Formula & Method & Remark & Static dielectric constant \\
\hline
amorphous Y54Hf46 oxynitride with 47% N & ML-r²SCAN & a learned potential made the glass & 21.9 \\